All results below come from a machine-learned surrogate that estimates what the named method would give; none is a calculation or measurement. Some random noise has been added.

The binding energy of the complex (energy released on pairing) for neutral pair from neutral constituents for niobium at an interstitial site next to aluminum-site molybdenum in θ-aluminum oxide, according to ML-estimated HSE06, is 2.8 eV.
For the defect formed when a vacancy left by a missing Mo atom captures an adsorbed N atom in single-layer MoTe2, the pair stabilization energy (energy saved by combining two neutral defects into a neutral complex) expected from ML-estimated HSE06 is 1.30 eV.
Based on ML-estimated HSE06, the binding energy (positive if they attract) (between neutral defects) for a Pd–Mo defect pair (Pdᵢ–Mo_Si) in zinc-blende silicon carbide is estimated at 2.3 eV.
The ML-estimated HSE06 neutral-state binding energy for Se at a site normally held by Mo next to a single Mg atom replacing Te in single-layer MoTe2 is 1.95 eV.
ML-estimated HSE06 puts the binding energy (positive if they attract) (between neutral defects) for Si on Hf's site next to Y on Hf's site in HfO2 (Pca21) at 1.4 eV.
Applied to a complex of a Mo vacancy and Sn on the Mo site in molybdenite (MoS<sub>2</sub>) (P6<sub>3</sub>/mmc), ML-estimated HSE06 gives the pairing energy (positive if bound) for neutral defects as about 0.3 eV.
With ML-estimated HSE06, the Eb (neutral defects, positive means attraction) for Si on O's site next to interstitial Ni in rutile SnO2 (P42/mnm) is 1.78 eV.
The entry for the complex formed by interstitial Fe and interstitial Au (Fe_{i}–Au_{i}) in rutile tin(IV) oxide (P42/mnm, tetragonal) records the ML-estimated HSE06 binding energy (positive means attraction) for neutral pair from neutral constituents as 1.40 eV.
The ML-estimated HSE06 pair binding energy for neutral pair from neutral constituents (positive = bound) for Mo in an interstitial position paired with substitutional Ge on the Ce site in ceria (CeO2) is 1.9 eV.
The predicted binding energy (neutral defects, isolated defects minus complex) for the (Bi_{O} + H_{O}) complex in θ-Al2O3 (C2/m, No. 12), using ML-estimated HSE06, is about -0.4 eV.
Next is the vacancy–copper complex (Va_Mg–Cu_i) in rock-salt magnesium oxide, where ML-estimated HSE06 puts the binding energy (positive if bound) for neutral defects at 8.6 eV.
ML-estimated HSE06 binding energy Eb (> 0 is attractive) for neutral defects for Al on Zr's site next to interstitial Sc in HfZrO4 (Pc, an ordered alloy): about 6.10 eV.
For the binding energy (separated minus paired, all defects neutral) of single-layer MoTe2 containing an added Ag atom on top of the layer and Al occupying one Te site as nearest neighbours, ML-estimated HSE06 yields 1.7 eV.
Density functional theory with ML-estimated HSE06 puts the association energy for neutral defects (energy released on pairing) for the Co–Ti complex (Co_N–Ti_i) in sinoite (disilicon dinitride oxide) at 3.4 eV.
We consider interstitial Li next to interstitial Nb in MgO (Fm-3m), for which the ML-estimated HSE06 Eb (positive = bound) for neutral defects is 1.25 eV.
The predicted binding energy (neutral defects, positive if bound) for P on N's site next to interstitial Cr in h-BN (P63/mmc), using ML-estimated HSE06, is 0.9 eV.
The entry for a nearest-neighbor Re_Zr–Sr_Hf pair in ordered Hf0.5Zr0.5O2 (Pc, monoclinic, long-range-ordered alloy) records the ML-estimated HSE06 pairing energy (isolated defects minus complex) for neutral defects as about 2.0 eV.
What does ML-estimated HSE06 give for the binding energy of the complex for neutral pair from neutral constituents (energy cost of separating the pair) of $\mathrm{Co_{i}}$-$\mathrm{Ag_{i}}$ in antiferrodistortive SrTiO$_{3}$? about 0.5 eV.
